PbSm(OH)Te2·2H2O (space group Cm)
functional: ML-HSE06
remark: 4f levels left out
estimated E_gap: 1.66 eV

SrMn2O4 (space group Pmmn)
functional: ML-HSE06
estimated E_gap: 3.68 eV

RbLiCoMnSe3 (space group C2/m)
functional: ML-HSE06
estimated E_gap: 2.20 eV

LiSn3SbTe5 (space group R3m)
functional: ML-HSE06
estimated E_gap: 0.58 eV

Ba3C4N2 (space group P21/c)
functional: ML-HSE06
estimated E_gap: 2.74 eV

Mg2AuBO4 (space group I-42m)
functional: ML-HSE06
estimated E_gap: 1.61 eV

Th(CN2)2 (space group R-3)
functional: ML-HSE06
estimated E_gap: 4.75 eV

LuAl3S6 (space group R3)
functional: ML-HSE06
estimated E_gap: 3.22 eV

K2La2CdO5 (space group P3)
functional: ML-GW (G0W0 from r²SCAN)
estimated E_gap: 4.11 eV

Ca5Cu(SeO3)4Cl4 (space group C2/c)
functional: ML-HSE06
estimated E_gap: 3.95 eV

C26H10N4S4 (space group P-1)
functional: ML-HSE06
estimated E_gap: 0.58 eV

BeMnAl2O6 (space group Pna21)
functional: ML-HSE06
estimated E_gap: 3.86 eV

CdSc6S8 (space group Fm-3m)
functional: ML-HSE06
estimated E_gap: 0.00 eV

ZnMn4O8 (space group Cm)
functional: ML-HSE06
estimated E_gap: 2.05 eV

Al2BiAs (space group I-42d)
functional: ML-HSE06
estimated E_gap: 1.42 eV

SrWO4 (space group I41/a)
functional: ML-G0W0 with spin-orbit coupling
estimated E_gap: 7.07 eV

C6H7NO2 (space group P21)
functional: ML-HSE06
estimated E_gap: 4.55 eV

LuNbO4 (space group C2/c)
functional: ML-GW (G0W0 from r²SCAN)
estimated E_gap: 5.72 eV

AlIr4O8 (space group F-43m)
functional: ML-HSE06
estimated E_gap: 0.00 eV

Cu2FeAlSe4 (space group I-42m)
functional: ML-HSE06
estimated E_gap: 1.19 eV

ErAl15Te8Se32 (space group I-4)
functional: ML-HSEsol
remark: 4f levels left out
estimated E_gap: 2.09 eV

Bi2GeTe4 (space group R-3m)
functional: ML-HSE06+D3
estimated E_gap: 0.79 eV

Mg2In15Sn3Sb9Se5 (space group P-31c)
functional: ML-HSEsol
estimated E_gap: 0.15 eV

LiMnFeO4 (space group P21/c)
functional: ML-PBE0
estimated E_gap: 3.70 eV

Y8GaP3Se4 (space group Cc)
functional: ML-HSE06
estimated E_gap: 0.00 eV

CaLaBiHfO6 (space group R3)
functional: ML-HSE06
estimated E_gap: 4.60 eV

Pu3V9O22F2 (space group P-4m2)
functional: ML-HSE06
estimated E_gap: 0.96 eV

C8H20N6NiS2 (space group P-1)
functional: ML-HSE06
estimated E_gap: 3.65 eV

Ag6SnPPdSe10 (space group C2/m)
functional: ML-HSE06
estimated E_gap: 0.00 eV

C8H19FGaN (space group P-1)
functional: ML-HSE06
estimated E_gap: 6.33 eV

TlBa2SbO6 (space group P-1)
functional: ML-HSE06
estimated E_gap: 1.63 eV

YAgMo2O8 (space group C2/m)
functional: ML-HSE06
estimated E_gap: 3.95 eV